These calculated values have been blurred a little, so none is exact.

Q: What is the approximate HSE06 + SOC electron barrier from the first layer into the second for the AlAs/Al<sub>0.6875</sub>In<sub>0.3125</sub>As heterojunction grown on GaAs(001)? A: 0.21 eV.
With the approximate dielectric-dependent hybrid + SOC functional, the electron barrier from the first layer into the second for the Sr<sub>0.5</sub>Pb<sub>0.5</sub>Hf<sub>0.5</sub>Ti<sub>0.5</sub>O<sub>3</sub>/SrTiO<sub>3</sub> heterojunction grown on SrTiO<sub>3</sub>(001) (remark: this method failed a lab check: barrier for electrons) works out to about -1.00 eV.
Checked the approximate dielectric-dependent hybrid + SOC electron barrier from the first layer into the second for PbSnO3/La0.5Y0.5ScO3 on NdScO3(001) (remark: this method failed a lab check: barrier for electrons) and got about 2.8 eV.
System: the Al<sub>0.4375</sub>In<sub>0.5625</sub>As/AlSb<sub>0.5625</sub>As<sub>0.4375</sub> heterojunction grown on In<sub>0.5625</sub>Al<sub>0.4375</sub>As(001); functional: approximate HSE06 + SOC; electron barrier from the first layer into the second: 0.49 eV.
The approximate HSE06 + SOC number for the electron barrier from the first layer into the second of ZnTe/Zn0.375Cd0.625S0.0625Se0.9375 on ZnTe(001) is about -1.3 eV.
The value we adopt for the approximate HSE06 + SOC electron barrier from the first layer into the second of the Al<sub>0.5625</sub>In<sub>0.4375</sub>As/In<sub>0.75</sub>Al<sub>0.25</sub>As<sub>0.4375</sub>P<sub>0.5625</sub> heterojunction grown on InP(001) is about 0.02 eV.
With exchange and correlation described by approximate HSE06 + SOC, the electron barrier from the first layer into the second for the Ge<sub>0.1875</sub>Si<sub>0.8125</sub>/Ge heterojunction grown on Si<sub>0.8125</sub>Ge<sub>0.1875</sub>(001) is 0.3 eV.
Next is the BiScO<sub>3</sub>/KNbO<sub>3</sub> heterojunction grown on KTaO<sub>3</sub>(001) (remark: this method failed a lab check: barrier for electrons), where approximate dielectric-dependent hybrid + SOC puts the electron barrier from the first layer into the second at about -1.15 eV.
Approximate HSE06 + SOC puts the electron barrier from the first layer into the second for the Zn<sub>0.625</sub>Mg<sub>0.375</sub>O/Zn<sub>0.8125</sub>Cd<sub>0.1875</sub>O heterojunction grown on Mg<sub>0.0625</sub>Zn<sub>0.9375</sub>O(10−10) at about -0.8 eV.
Approximate HSE06 + SOC predicts the electron barrier from the first layer into the second for the In<sub>0.5</sub>Al<sub>0.1875</sub>Ga<sub>0.3125</sub>P/AlAs heterojunction grown on GaAs(001) to be -0.13 eV.
The approximate HSE06 + SOC electron barrier from the first layer into the second for the AlSb<sub>0.9375</sub>P<sub>0.0625</sub>/Ga<sub>0.625</sub>Al<sub>0.375</sub>Sb heterojunction grown on GaSb(110) is -0.10 eV.
The approximate HSE06 + SOC result for the electron barrier from the first layer into the second of the AlSb<sub>0.5625</sub>As<sub>0.4375</sub>/Al<sub>0.8125</sub>In<sub>0.1875</sub>As heterojunction grown on AlAs<sub>0.4375</sub>Sb<sub>0.5625</sub>(001) is -0.16 eV.
In the case of In0.625Ga0.375As/In0.9375Ga0.0625As on InAs0.625P0.375(110), the electron barrier from the first layer into the second from approximate HSE06 + SOC is about 0.0 eV.
Question: For Ba0.5Sr0.5HfO3/LaAl0.5Y0.5O3 on Ba0.5Sr0.5HfO3(001) (remark: this method failed a lab check: barrier for electrons), what is the electron barrier from the first layer into the second in approximate dielectric-dependent hybrid + SOC? Answer: 0.82 eV.
Applied to the Na<sub>0.5</sub>Ag<sub>0.5</sub>Ta<sub>0.75</sub>Sb<sub>0.25</sub>O<sub>3</sub>/KTaO<sub>3</sub> heterojunction grown on KTaO<sub>3</sub>(001) (remark: this method failed a lab check: barrier for electrons), approximate dielectric-dependent hybrid + SOC gives the electron barrier from the first layer into the second as about -0.2 eV.
In the approximate HSE06 + SOC description of the MgTe<sub>0.0625</sub>S<sub>0.9375</sub>/MgSe<sub>0.1875</sub>S<sub>0.8125</sub> heterojunction grown on GaAs(001), the electron barrier from the first layer into the second is -0.30 eV.
This section concerns Al0.8125Ga0.1875Sb/Al0.1875Ga0.8125Sb on GaSb(001), whose electron barrier from the first layer into the second in approximate HSE06 + SOC is about -0.1 eV.
The value we adopt for the approximate HSE06 + SOC electron barrier from the first layer into the second of the Al<sub>0.3125</sub>In<sub>0.6875</sub>As/InP heterojunction grown on InP(110) is about 0.1 eV.
